Estimates, from a fitted model

# ML-estimated modulus of elasticity [GPa]; ML-estimated bulk modulus B [GPa]
NaAs10 39 26.2
Nd1.7Si2Mg1.3 [P4/mbm] 120 71
Ni2Ge [Fm-3m, #225] 130 176
Ti1.48Ni2Sn1.52 170 138
Hf2Cr4Si5 270 158
Ta0.99Zr0.01 180 195
Fe2Si2O7 170 125
Co2.2Ge1.8N0.86 [I4/mcm, #140] 240 189